Task: estimate the ML-r2SCAN+rVV10 with HSE06 band edges result for I4/mmm BaO2(001) on I-42d CuInSe2(110).
Answer: VBM of the film relative to the substrate -1.22 eV

Task: estimate the ML-r2SCAN+rVV10 result for Pm-3m Mg3NF3(100) on P42/nmc HfO2(100), fit 2 (remark: this method failed a lab check).
Answer: ideal work of separation (W_sep) 1.44 J m⁻²

Q: What does ML-r2SCAN+rVV10 give for Cs2MgGeTe4 in Fddd (at 300 K)?
A: The lattice thermal conductivity without isotope scattering is 0.37 W m-1 K-1.

Q: What does ML-hybrid DFT (HSE06) give for the Sc3BiO6(111) surface in P21/c (from the bulk band edges)?
A: The ionisation energy is 6.21 eV.